Surrogate-model predictions

Calculations on the 1NN complex of the S_O substitutional defect with one As atom in place of a host O atom in rhombohedral LaAlO3 with ML-HSE06 yield a binding energy (positive if they attract) (between neutral defects) of 0.61 eV.
With ML-HSE06, we obtain for P on O's site next to Sr on Hf's site in monoclinic HfO2 an energy lowering upon pairing, P_O(-1) + Sr_Hf(-2) → P_O–Sr_Hf(-3) of -0.4 eV.
Calculations on the nearest-neighbour configuration of a single In atom replacing Zr and Cd on the Zr sublattice in monoclinic ZrO2 (space group P21/c) with ML-HSE06 (remark: shallow levels aren't counted) yield a E(+1/0) − E_VBM of 0.41 eV.
With ML-estimated r2SCAN, we obtain for vacancy-assisted Ru on C sites (with V_C) with charge 0 in diamond a migration barrier of 7.95 eV.
Calculations on a single Ca atom replacing In next to the Cd-on-In substitution in zinc-blende InP with ML-HSE06 yield a neutral complex dissociation energy of 0.1 eV.
With ML-predicted HSE06, we obtain for germanium at an aluminum site paired with tin replacing an aluminum atom in wurtzite AlN (space group P63mc) an energy gain upon Ge_Al(+1) + Sn_Al(-1) → Ge_Al–Sn_Al(0) of 0.68 eV.
Calculations on the complex formed by interstitial C and a vanadium interstitial in 4H-silicon carbide with surrogate HSE06 yield a pairing energy (energy released on pairing) for Fermi energy at the conduction band edge of 2.68 eV.
Calculations on the first-neighbour pair formed by Si occupying one Al site and the Ni_i defect in α-Al2O3 (space group R-3c) with ML-estimated HSE06 yield an association energy for Si_Al(-1) + Ni_i(0) → Si_Al–Ni_i(-1) of 1.66 eV.
With ML-HSE06, we obtain for Ag on the Ca site paired with a C atom at an interstitial site in fluorite CaF2 (remark: shallow levels aren't counted) a depth of the -2/-3 level below the CBM of 0.24 eV.
Calculations on a Zn_Y substitution next to a Mn atom at an interstitial site in cubic Y2O3 (space group Ia-3) with estimated HSE06 (remark: shallow levels aren't counted) yield a (+3/+2) level measured from the valence band maximum of 0.94 eV.
With ML-estimated HSE06, we obtain for a complex of a Ba atom occupying a Mo site and a H interstitial in 2H-MoS2 an association energy for Ba_Mo(0) + H_i(+1) → Ba_Mo–H_i(+1) of 0.89 eV.
With ML-HSE06, we obtain for a single Nb atom replacing Ga with substitutional Sn on the Ga site as its nearest neighbour in zinc-blende GaAs a E_B (neutral) of 0.09 eV.
With ML-estimated HSE06, we obtain for Br on O's site next to N on O's site in crystalline InGaZnO4, with Ga and Zn ordered in rows (remark: shallow levels aren't counted) a +2/+1 level relative to the VBM of 0.71 eV.
With surrogate DFT (r2SCAN), we obtain for vanadium interstitial migration in rhombohedral yttrium oxide fluoride (+3 charge state) a migration barrier of 1.87 eV.
With surrogate HSE06, we obtain for In on Ga's site next to Y on Ga's site in beta-Ga2O3 (space group C2/m) a complex binding energy, In_Ga(0) + Y_Ga(0) → In_Ga–Y_Ga(0) of -0.02 eV.
With ML-predicted HSE06, we obtain for Ga occupying one Si site adjacent to the F-on-Si substitution in diamond cubic Si (remark: shallow levels aren't counted) a (+1/0) level measured from the valence band maximum of 0.7 eV.
With ML-predicted HSE06, we obtain for C on O's site next to Cu on Zn's site in wurtzite ZnO a charge-conserving binding energy for C_O(-1) + Cu_Zn(0) → C_O–Cu_Zn(-1) of 0.69 eV.
With ML-HSE06, we obtain for one H atom in an interstitial position and substitutional Cu on the Ge site side by side in rutile GeO2 (remark: shallow levels aren't counted) a transition level above valence band (-1/-2) of 1.91 eV.
With ML-HSE06, we obtain for Na migration by the vacancy mechanism in BeO (space group P63mc) (wurtzite, on Be's site, paired with a vacancy of Be, charge -3) a migration barrier of 2.22 eV.
With ML-r2SCAN, we obtain for W_int with charge 0 in InGaAs2 (ordered zinc-blende) a migration barrier of 0.81 eV.
With ML-HSE06, we obtain for Nb on Sr's site next to P on Ti's site in tetragonal SrTiO3 (remark: shallow levels aren't counted) a transition level below conduction band (+3/+2) of 0.59 eV.
With ML-predicted HSE06, we obtain for the nearest-neighbour pair of the Ca_Ti substitutional defect and Fe at an interstitial site in anatase TiO2 (space group I41/amd) (remark: shallow levels aren't counted) a E(+1/0) − E_VBM of 1.86 eV.
Calculations on the nearest-neighbour configuration of Al occupying one Zn site and Mn on the Zn sublattice in ZnTe (space group F-43m) with estimated HSE06 (remark: shallow levels aren't counted) yield a E(+1/0) − E_VBM of 1.09 eV.
With estimated HSE06, we obtain for Mo on Zn's site next to P on Se's site in zinc-blende ZnSe a fixed-charge binding energy for Mo_Zn(0) + P_Se(-1) → Mo_Zn–P_Se(-1) of 0.35 eV.
With surrogate r2SCAN, we obtain for vacancy-mediated vanadium diffusion on the Ti sublattice in rock-salt titanium carbide (space group Fm-3m) a migration barrier of 4.67 eV.
Calculations on a nearest-neighbor pair of a vacancy on the Ce site and Zn at a Ce site in cubic CeO2 with ML-predicted HSE06 (remark: shallow levels aren't counted) yield a transition level above valence band (-4/-6) of 2.01 eV.
Calculations on the Ge_Si-Li_Si complex in β-Si3N4 with ML-estimated HSE06 yield a complex binding energy, Ge_Si(0) + Li_Si(-1) → Ge_Si–Li_Si(-1) of 0.19 eV.
With estimated HSE06, we obtain for the Fe_Ge-Sc_Si pair in zinc-blende SiGe (space group F-43m) (an ordered alloy) (remark: shallow levels aren't counted) a +1/0 level relative to the VBM of 0 eV.
With ML-estimated HSE06, we obtain for Fe on Zr's site next to Zn on Zr's site in ZrSiO4 (space group I41/amd) (remark: shallow levels aren't counted) a (-2/-3) level measured from the valence band maximum of 2.06 eV.
With estimated r2SCAN, we obtain for the +1 state of substitutional N on the F sublattice diffusing with a F vacancy in orthorhombic YF3 a kinetic barrier to long-range diffusion of 0.74 eV.
With ML-estimated HSE06, we obtain for S on N's site next to interstitial C in wurtzite GaN an energy released by the reaction S_N(+1) + C_i(-1) → S_N–C_i(0) of 0.58 eV.
Calculations on La occupying one Hf site next to one Be atom in place of a host Zr atom in HfZrO4 (space group Pc) (an ordered alloy) with ML-predicted HSE06 (remark: shallow levels aren't counted) yield a E(+1/0) − E_VBM of 0.81 eV.